Estimated by a model fitted to DFT

Crystal	Method	Work of separation [J/m²]
ZrSi(111) on top of CuAl(11-2)	ML-predicted r2SCAN+rVV10	2.62